## Pu15TlMo6S26 (space group C2221)
ML-GGA-PBEsol results
formation energy: -1.4 eV/atom

## Al₂Ga₂Ge₄Sb₃Te (space group R3m)
ML-r²SCAN+rVV10 results
formation energy: -0.1 eV/atom

## Cd₂₄S₃₂SrZn₇ (space group P4̄3m)
ML-r²SCANh results
formation energy: -0.9 eV/atom

## Nb₄S₈Sb (space group Pmma)
ML-r²SCAN+rVV10 results
formation energy: -1.1 eV/atom

## Co₃Mn₄ (space group R3̄m)
ML-r²SCAN results
formation energy: -0.1 eV/atom

## Tb3Co7Be2 (space group R-3m)
ML-r²SCAN results
formation energy: -0.1 eV/atom

## CaLa₃Pd₄ (space group Im3̄m)
ML-r²SCAN results
formation energy: -0.8 eV/atom

## Al₁₁LaO₁₉Zn (space group P6₃mc)
ML-r²SCAN results
formation energy: -3.3 eV/atom